Rough figures, taken from calculations and perturbed at random

* ferroelectric orthorhombic HfO2, Ti occupying one Hf site directly beside N substituting for O: approximate HSE06 stabilization energy of the pair in N_O(-1) + Ti_Hf(0) → N_O–Ti_Hf(-1) 0.02 eV